Approximate values from a learned model for possibly hypothetical materials:

Within ML-r2SCAN+rVV10, a film of Re(0001) on rhombohedral oxyfluoride-type YOF(0001) (remark: this method failed a lab check) is found to have a contact angle of 145 deg.
a film of Zr(0001) on FeSi-type CoSi(001) was studied in ML-r2SCAN+rVV10 (remark: this method failed a lab check), where its contact angle equals 3 deg.
Within ML-r2SCAN+rVV10, a film of Mo(110) on B-terminated aluminium diboride-type ScB2(0001) (remark: this method failed a lab check) is found to have a contact angle of 25 deg.
a film of Pd(001) on Zr-terminated aluminium diboride-type ZrB2(0001) was studied in ML-r2SCAN+rVV10 (remark: this method failed a lab check), where its contact angle equals 0 deg.